Ba<sub>4</sub>Sn<sub>3</sub>Ge<sub>4</sub>Pb<sub>3</sub> [C2/m] by ML-r²SCAN => ħω_p 2.42 eV
film of nickel arsenide on germanium(100) by ML-r²SCAN with HSE06 band edges (remark: this method failed a lab check) => Schottky barrier height for electrons 0.60 eV
LiCu<sub>2</sub>Zn<sub>2</sub> [Cmcm] by ML-r²SCAN => shear modulus 40.5 GPa
1L-HfS<sub>2</sub> supported on rhodium(110) by ML-r²SCAN+rVV10 with HSE06 band edges (remark: this method failed a lab check) => Schottky barrier height for electrons 0.57 eV
Zr<sub>6</sub>Hg<sub>6</sub>C<sub>5</sub> [P-3m1] by ML-r²SCAN => estimated E<sub>gap</sub> 0.00 eV
Ca<sub>3</sub>Co<sub>2</sub>Ge<sub>25</sub>As<sub>9</sub> (11-20) surface [P3m1] by ML-r²SCAN => surface energy γ 0.86 J/m2
BaTb<sub>2</sub>MgO<sub>5</sub> (111) surface [P1], from the bulk band edges by ML-HSE (remark: 4f levels left out) => VBM depth below vacuum 5.56 eV
AgSbTeSe [R3m] by ML-GGA-PBEsol => bulk elastic modulus 55 GPa
hexagonal vanadium diboride (10-12)/rock-salt lithium iodide (100) interface by ML-r²SCAN+rVV10 with HSE06 band edges (remark: this method failed a lab check) => Schottky barrier height for electrons 2.18 eV
Nd<sub>2</sub>Al<sub>6</sub>Zn<sub>6</sub>O<sub>19</sub> (130) surface [C2], from the bulk band edges by ML-r²SCAN (remark: 4f levels left out) => VBM depth below vacuum 6.15 eV
indium metal [I4/mmm], dilute Sr dopant by ML-r²SCAN => enthalpy of solution from the pure element -1.43 eV
tetragonal thallium monoselenide (110)/tetragonal barium triselenide (100) interface by ML-r²SCAN+rVV10 with HSE06 band edges => VBO (TlSe − BaSe<sub>3</sub>) 1.05 eV
SbTi on amorphous Al2O3 with 7 O/nm² between them by ML-r²SCAN (remark: a learned potential made the glass; this method failed a lab check) => effective gate work function φ<sub>m</sub>,eff 4.62 eV
cubic cobalt aluminide (100) on monoclinic gallium oxide (100) by ML-r²SCAN+rVV10 (remark: this method failed a lab check) => interfacial work of separation 2.39 J/m2
film of YNi on O-terminated diamond(111) by ML-r²SCAN with HSE06 band edges (remark: this method failed a lab check) => Schottky barrier height for electrons 4.22 eV
magnesium metastannate (01-12) surface [R-3], from the bulk band edges by ML-r²SCAN => VBM depth below vacuum 6.91 eV
Zr<sub>2</sub>B<sub>2</sub>C [R-3m] by ML-r²SCAN => shear modulus 208 GPa
RaZnF<sub>4</sub> [I4<sub>1</sub>/a], V<sub>F</sub> defect by ML-DD-RSH-CAM (remark: further charges may be stable) => charge-state transition level (0/+) referenced to the VBM 8.59 eV
LaNi<sub>4</sub>Fe<sub>8</sub> [I4/mmm] by ML-r²SCAN => shear modulus 51 GPa
BaNd<sub>2</sub>B<sub>4</sub>O<sub>10</sub> [P2<sub>1</sub>/c] by ML-HSE => electronic dielectric constant 3.31
1L-ZrS<sub>2</sub> supported on molybdenum(110) by ML-r²SCAN+rVV10 => unrelaxed W<sub>sep</sub> 2.50 J/m2
ZnMo<sub>2</sub>O<sub>7</sub> [P2<sub>1</sub>], Al<sub>Zn</sub> defect by ML-HSE (remark: further charges may be stable) => charge-state transition level (0/+) referenced to the VBM 3.79 eV
bcc magnesium metal, dilute Hf dopant by ML-r²SCAN => enthalpy of solution from the pure element 0.90 eV
Ba<sub>2</sub>Zn<sub>2</sub>As<sub>2</sub>O [P6<sub>3</sub>/mmc], single As ↔ Zn site swap, charge: 0 by ML-r²SCAN => energy cost of swapping two nearby atoms 3.21 eV